Estimates, from a fitted model

Table. ML-estimated ΔH_f [eV/atom].
InV5, -0.03
FeBrS, -0.63
LaF2, -3.91
GaSnAs2Br4, -0.65
PrRhS3, -1.45
Co4Li10O9, -1.80
MnBrO, -1.49
CuSb2, -0.03
Cd2Cu, -0.01
W2N, -0.18
Hf3P4, -1.25
Al6Nb2Sr3O17, -3.33
GaZn2Zr, -0.50
Si3As4, -0.12
CdSrO2, -2.21
Ta3B1.2P0.8 (P4/mbm, no. 127), -0.78